Predictions of a model fitted to DFT (not simulated directly):

We ran ML-G0W0 with spin-orbit coupling on hexagonal W6TaKS14 (P-6) and found that its estimated energy band gap is 2.21 eV.
We ran ML-HSE on triclinic OsAg2BaCl8 (P-1) and found that its estimated energy band gap is 1.33 eV.
We ran ML-HSE on monoclinic Fe4Mn2O9 (C2/c) and found that its estimated energy band gap is 2.31 eV.
When orthorhombic Cu2Cd3Mg4As3Cl9 (Fmm2) is calculated with ML-HSE, the estimated energy band gap is 1.35 eV.
When Ra3Nd6TiFe3Se15S2 (C2/c) is calculated with ML-HSE (remark: 4f levels left out), the estimated energy band gap is 1.67 eV.
When rhombohedral Na4Ge2Te3S3 (R3) is calculated with ML-HSE, the estimated energy band gap is 2.30 eV.
When orthorhombic YSbSe4 (Pnc2) is calculated with ML-HSE, the estimated energy band gap is 0.64 eV.
We ran ML-HSE on orthorhombic Li4P3 (Pnma) and found that its estimated energy band gap is 0.00 eV.
We ran ML-GW (G0W0@r2SCAN) on La7Bi3O10I10 (Pm) and found that its estimated energy band gap is 4.31 eV.
We ran ML-DD-RSH-CAM with spin-orbit coupling on RbY2Cr2AgW2O16 (C2/c) and found that its estimated energy band gap is 4.41 eV.
We ran ML-DD-r2SCANH with spin-orbit coupling on monoclinic AgAl2KTe3Se (P2_1/c) and found that its estimated energy band gap is 2.94 eV.
We ran ML-HSE on trigonal Mg2Cu2Sr3As4 (P-3m1) and found that its estimated energy band gap is 0.97 eV.